Estimated by a model fitted to DFT

The La_B-O_N complex in hexagonal BN was studied in surrogate hybrid DFT (HSE06), where its binding energy (La_B (q = 0) + O_N (q = 0) ⇌ (La_B-O_N) (q = 0), positive if bound) equals 3.26 eV.
The Si_C-Feᵢ complex in C (Fd-3m) was studied in ML-hybrid DFT (HSE06), where its binding energy (Si_C (q = 0) + Feᵢ (q = +2) ⇌ (Si_C-Feᵢ) (q = +2), positive if bound) equals 0.48 eV.
The Na_Zn-Sr_Zn complex in wurtzite ZnO was studied in estimated hybrid DFT (HSE06), where its binding energy (Na_Zn (q = -1) + Sr_Zn (q = 0) ⇌ (Na_Zn-Sr_Zn) (q = -1), positive if bound) equals -0.04 eV.
Within ML-estimated hybrid DFT (HSE06), the V_C-Niᵢ complex in 4H-SiC is found to have a binding energy (neutral pair from neutral constituents, positive if bound) of 2.18 eV.
Within ML-estimated hybrid DFT (HSE06), Si on Zr's site next to interstitial Mn in monoclinic ZrO2 (P21/c) is found to have a binding energy (Si_Zr (q = 0) + Mnᵢ (q = +4) ⇌ (Si_Zr-Mnᵢ) (q = +4), positive if bound) of 1.45 eV.
Within ML-estimated hybrid DFT (HSE06), Li on Si's site next to interstitial Na in alpha-quartz SiO2 (P3221) is found to have a binding energy (Li_Si (q = -3) + Naᵢ (q = +1) ⇌ (Li_Si-Naᵢ) (q = -2), positive if bound) of 3.53 eV.
Within ML-predicted hybrid DFT (HSE06), Ca on Al's site next to Fe on Al's site in wurtzite AlN (P63mc) is found to have a binding energy (Ca_Al (q = +1) + Fe_Al (q = 0) ⇌ (Ca_Al-Fe_Al) (q = +1), positive if bound) of 0.44 eV.
Within surrogate hybrid DFT (HSE06), the Beᵢ-Naᵢ complex in B3 AlAs is found to have a binding energy (Fermi energy at the valence band edge, positive if bound) of -0.67 eV.
Within ML-hybrid DFT (HSE06), the Sn_Ga-Beᵢ complex in cubic GaAs is found to have a binding energy (neutral pair from neutral constituents, positive if bound) of 0.22 eV.
The Zr_Si-Crᵢ complex in diamond cubic Si was studied in ML-predicted hybrid DFT (HSE06), where its binding energy (Fermi energy at the valence band edge, positive if bound) equals 0.32 eV.
Within ML-predicted hybrid DFT (HSE06), the As_O-Mnᵢ complex in A-type La₂O₃ is found to have a binding energy (neutral pair from neutral constituents, positive if bound) of 1.78 eV.
Within surrogate hybrid DFT (HSE06), the Ag_Si-Te_N complex in β-Si₃N₄ is found to have a binding energy (Ag_Si (q = -3) + Te_N (q = +1) ⇌ (Ag_Si-Te_N) (q = -2), positive if bound) of 2.73 eV.
Within ML-estimated hybrid DFT (HSE06), the N_Ge-Liᵢ complex in Ge-I is found to have a binding energy (N_Ge (q = -1) + Liᵢ (q = +1) ⇌ (N_Ge-Liᵢ) (q = 0), positive if bound) of 0.98 eV.
Mn on Hf's site next to interstitial N in HfO2 (Pca21) was studied in ML-estimated hybrid DFT (HSE06), where its binding energy (Mn_Hf (q = -2) + Nᵢ (q = -1) ⇌ (Mn_Hf-Nᵢ) (q = -3), positive if bound) equals -0.06 eV.
The P_Al-Ti_Al complex in sapphire (Al₂O₃) was studied in ML-estimated hybrid DFT (HSE06), where its binding energy (neutral pair from neutral constituents, positive if bound) equals 0.71 eV.
Within ML-hybrid DFT (HSE06), Sb on Y's site next to Sr on Y's site in cubic Y2O3 (Ia-3) is found to have a binding energy (neutral pair from neutral constituents, positive if bound) of 2.55 eV.